# A fitted model's guesses for possibly hypothetical materials

Calculations on orthorhombic TiP2S6 (110) on top of hexagonal MoSe2 (0001) with ML-r2SCAN+rVV10 with HSE06 band edges yield a valence offset (film less substrate) of -1.59 eV. Calculations on trigonal Sm2O2Se (01-11) on top of cubic LiBr (110), fit 2 with ML-r2SCAN+rVV10 with HSE06 band edges (remark: 4f levels left out) yield a valence offset (film less substrate) of 1.61 eV. With ML-r2SCAN+rVV10 with HSE06 band edges, we obtain for F-43m TiCoSb(110) on Pbam Pb3O4(100) a valence offset (film less substrate) of 0.86 eV. Calculations on Fm-3m KH(110) on P21/c La2SiO5(100) with ML-r2SCAN+rVV10 with HSE06 band edges yield a valence offset (film less substrate) of 1.39 eV.